Surrogate-model predictions

Within estimated HSE06, an extra, interstitial Co atom next to interstitial H in baddeleyite (ZrO2) (remark: shallow levels aren't counted) is found to have a 0/-1 level relative to the VBM of 4.3 eV.

Within estimated HSE06, a complex of N substituting for Al and an extra, interstitial Cl atom in w-AlN (remark: shallow levels aren't counted) is found to have a +3/+2 level, VBM-referenced of 0.21 eV.

Pt occupying one Si site and the Ge-on-Si substitution on neighbouring sites in diamond cubic Si (space group Fd-3m) was studied in estimated HSE06 (remark: shallow levels aren't counted), where its +1/0 level, VBM-referenced equals 0.34 eV.

Within surrogate HSE06, I on the O site next to N substituting for O in Hf0.5Zr0.5O2 in hafnia's polar orthorhombic form, with Hf and Zr in alternate (001) planes (remark: shallow levels aren't counted) is found to have a ε(0/-2) − E_V of 5 eV.

Within ML-predicted HSE06, the first-neighbour pair formed by Ca at a site normally held by B and one Y atom in place of a host B atom in bulk hexagonal BN (remark: shallow levels aren't counted) is found to have a location of ε(0/-1) above the valence band edge of 2.58 eV.

Fluorine replacing a carbon atom next to substitutional oxygen on the silicon sublattice in 4H-SiC (space group P63mc) was studied in surrogate HSE06 (remark: shallow levels aren't counted), where its ε(+1/0) − E_V equals 2.28 eV.

The P_O-Ni_i pair in monoclinic HfO2 (space group P21/c) was studied in estimated HSE06 (remark: shallow levels aren't counted), where its ε(-1/-3) referenced to the valence band edge equals 5.6 eV.

Within ML-estimated HSE06, the Ti_Cu-V_O complex in cuprite (Cu2O) (remark: shallow levels aren't counted) is found to have a transition level for 0/-1 relative to the VBM of 1.93 eV.

The nearest-neighbour pair of a single Lu atom replacing Ga and a single As atom replacing N in wurtzite GaN was studied in surrogate HSE06 (remark: shallow levels aren't counted), where its +2/+1 charge-state transition energy above the VBM equals 0.11 eV.

Within ML-estimated HSE06, a complex of a N_O substitution and sulfur at an oxygen site in InGaZnO4 (space group P2/m) (an ordered alloy) (remark: shallow levels aren't counted) is found to have a transition level above valence band (+1/0) of 1.95 eV.

Within ML-estimated HSE06, Cu on Ga's site next to Nb on Ga's site in beta-Ga2O3 (space group C2/m) (remark: shallow levels aren't counted) is found to have a transition level above valence band (+1/0) of 2.18 eV.

Within ML-predicted HSE06, Be on Si's site next to interstitial Li in α-quartz SiO2 (space group P3221) (remark: shallow levels aren't counted) is found to have a (+1/0) level measured from the valence band maximum of 0.83 eV.

Within surrogate HSE06, the K_i-Na_i pair in sapphire (Al2O3) (remark: shallow levels aren't counted) is found to have a transition level above valence band (+2/0) of 6.9 eV.

As on La's site next to Zr on La's site in hexagonal La2O3 (space group P-3m1) was studied in ML-HSE06 (remark: shallow levels aren't counted), where its -1/-3 charge-state transition energy above the VBM equals 4.33 eV.

A nearest-neighbor pair of interstitial N and a Ga_Ti substitution in rutile TiO2 (space group P42/mnm) was studied in ML-HSE06 (remark: shallow levels aren't counted), where its ε(+3/+2) referenced to the valence band edge equals 0.54 eV.

C on O's site next to a vacancy of Ge in quartz-type GeO2 was studied in ML-predicted HSE06 (remark: shallow levels aren't counted), where its ε(+2/+1) − E_V equals 2.72 eV.

The 1NN complex of Al on the Zr sublattice with substitutional Mg on the Zr site in zircon, ZrSiO4 was studied in ML-predicted HSE06 (remark: shallow levels aren't counted), where its +1/0 ionization level above the VBM equals 0.35 eV.

The Mg_Si substitutional defect immediately neighbouring the Ni_i defect in sinoite (Si2N2O) was studied in ML-HSE06 (remark: shallow levels aren't counted), where its thermodynamic charge transition level (0/-1) from the valence band equals 1.91 eV.

Zr substituting for La paired with one Sn atom in place of a host Al atom at nearest-neighbour distance in rhombohedral LaAlO3 was studied in ML-estimated HSE06 (remark: shallow levels aren't counted), where its transition level above valence band (0/-1) equals 5.25 eV.

Within estimated HSE06, the C_O-K_i pair in cubic Y2O3 (space group Ia-3) (remark: shallow levels aren't counted) is found to have a transition level above valence band (+1/0) of 3.02 eV.

A substitutional As impurity at the Si site paired with the vanadium interstitial in β-Si3N4 (space group P63/m) was studied in estimated DFT-HSE06 (remark: shallow levels aren't counted), where its acceptor level (-/0) above E_v equals 3.87 eV.

The La_Ti-Mn_Sr pair in tetragonal SrTiO3 was studied in estimated HSE06 (remark: shallow levels aren't counted), where its ε(0/-1) − E_V equals 1.27 eV.

The Al_In-Li_In complex in zinc-blende InP was studied in ML-HSE06 (remark: shallow levels aren't counted), where its transition level above valence band (0/-1) equals 0.17 eV.

Within ML-predicted HSE06, the B-on-Zn substitution as a nearest neighbour of the C-on-O substitution in B4 ZnO (remark: shallow levels aren't counted) is found to have an energy of the +5/+3 transition above the valence band top of 0.3 eV.

Within surrogate HSE06, the B_C-Te_C complex in C (space group Fd-3m) (remark: shallow levels aren't counted) is found to have a ε(0/-1) referenced to the valence band edge of 4.54 eV.